Approximate values from a learned model for real and hypothetical materials (not first-principles results)

At the ML-r²SCAN level, non-crystalline Ta-Ti-Ge-O (cation ratio Ta:Ti:Ge = 57:37:6) (remark: a learned potential made the glass) shows a static relative permittivity of 21. At the ML-HSE06 level, copper(II) metaphosphate (C2/c) shows an estimated energy gap of 4.5 eV. At the ML-r²SCAN level, TaIr on diamond(001) shows an interface energy per unit area of 4.2 J/m². At the ML-PBEsol level, Hf(SiN₂)₂ (Fddd) shows a bulk modulus B_0 of 232 GPa. At the ML-r²SCAN level, Ta3Nb10CrB25 (P6/mmm) shows an estimated energy gap of 0.0 eV. At the ML-HSE06 with spin–orbit coupling level, the Al₀.₄₃₇₅Ga₀.₅₆₂₅As₀.₄₃₇₅P₀.₅₆₂₅/GaAs₁₋ₓPₓ (x = 0.1875) heterojunction, strained to AlP (001) (remark: this method failed a lab check) shows an E_v(Al₀.₄₃₇₅Ga₀.₅₆₂₅As₀.₄₃₇₅P₀.₅₆₂₅) - E_v(GaAs₀.₈₁₂₅P₀.₁₈₇₅) of -0.5 eV. At the ML-r²SCAN level, a CuNi₂(PO₄)₂(010) slab (P1̄) (from the bulk band edges) shows an ionisation energy of 7.1 eV. At the ML-r²SCAN level, KLi2MnGa2O6(OH)4 (P1) shows a bulk modulus B_0 of 29 GPa.